These calculated values have been blurred a little, so none is exact

approximate HSE06 run on cubic Y2O3, Zr replacing an Y atom next to a H atom at an interstitial site finished: +2/0 level relative to the VBM = 3.3 eV
approximate HSE06 run on α-Al2O3 (R-3c), complex of Zr on the Al sublattice and La occupying one Al site at nearest-neighbour separation finished: transition level above valence band (+3/+2) = -0.27 eV
approximate HSE06 run on 4H-SiC (P63mc), Be_Si-Sc_Si pair (remark: Be_Si–Sc_Si can rearrange into a lower defect) finished: -2/-3 level relative to the VBM = 1.93 eV
approximate HSE06 run on wurtzite AlN (P63mc), Li_Al-H_i complex finished: E(0/-1) − E_VBM = 0.99 eV
approximate HSE06 run on zinc-blende ZnTe, N on Te's site next to interstitial H (remark: the host may rearrange around N_Te–H_i(-2)) finished: thermodynamic charge transition level (0/-2) from the valence band = 1.89 eV
approximate HSE06 run on HfO2 (Pca21), complex of Y substituting for Hf and a single Si atom replacing Hf at nearest-neighbour separation (remark: the host may rearrange around Si_Hf–Y_Hf(+1); the host may rearrange around Si_Hf–Y_Hf(+2)) finished: position of the +2/+1 level above the VBM = 0.43 eV
approximate HSE06 run on monoclinic ZrO2 (P21/c), La on Zr's site next to N on O's site finished: transition level above valence band (+3/+1) = 1.13 eV
approximate HSE06 run on wurtzite GaN (P63mc), C-on-Ga substitution in the first coordination shell of Si substituting for Ga finished: (+2/+1) level measured from the valence band maximum = 2.65 eV